Approximate values: calculated results with some random noise added.

The E_seg (relative to bulk In₀.₅Ga₀.₅As) obtained with approximate DFT (r2SCAN) for interstitial F at the In₀.₅Ga₀.₅As/InP(001) interface (0.72×10¹⁴ cm⁻²) is about -0.28 eV.
Approximate r²SCAN+rVV10 with HSE06 band edges predicts the valence band offset E_v(BN) − E_v(Si₃N₄) for P63/mmc BN(0001) on P63/m Si3N4(10-10) to be 0.0 eV.
For Pd hopping between interstitial positions in rhombohedral LaAlO₃ (R-3c, charge state 0), approximate DFT (r2SCAN) gives the 3D migration barrier as about 1.2 eV.
For the W_sep for the Hf-terminated orthorhombic perovskite-type SrHfO₃(101)–Pt(111) interface (remark: this method failed a lab check: a work of adhesion's change between two substrates), the approximate r²SCAN+rVV10 value is 1.6 J m-2.
Entry for Br as an interstitial at the interface of Ge on Si(110) (0.8×10¹⁴ per cm²) (remark: another sort of site lies lower): approximate DFT (r2SCAN) segregation energy from bulk Si = about -0.3 eV.
Next is crystalline HfTaC₂/a-HfO₂, with 7 interfacial O atoms per nm² (remark: a learned potential made the glass), where approximate DFT (r2SCAN) puts the work of separation with slabs frozen at the interface geometry at 2.16 J m-2.
Applied to the C-vacancy pair (C_Ga–V_Ga) in wurtzite GaN, approximate hybrid DFT (HSE06) gives the transition level ε(-/2-) measured down from the CBM as about 1.2 eV.
For the Sn-Sn pair (Sn_Ga–Sn_In) in InGaZnO₄ (P2/m, ordered alloy), the E_b for (Sn_Ga–Sn_In)²⁺ from Sn_Ga⁺ + Sn_In⁺ (positive = bound) expected from approximate hybrid DFT (HSE06) is about -0.5 eV.
We consider Fe hopping between interstitial positions in rutile GeO₂ (P4₂/mnm, charge state +3, unpaired electrons: 1) (remark: By the program's test, r2SCAN's top is a crossing of two electronic states, and not a smooth saddle; If the spin changes on the way, to 3 unpaired electrons, the barrier in r2SCAN in the smaller cell could be as low as 1.03 eV; If the spin changes on the way, to 5 unpaired electrons, the barrier in r2SCAN could be as low as 0.42 eV; In HSE06 the form with 5 unpaired electrons is 0.19 eV lower, and its own barrier is 0.32 eV), for which the approximate DFT (r2SCAN) energy barrier for migration along [0 0 1] is 1.32 eV.
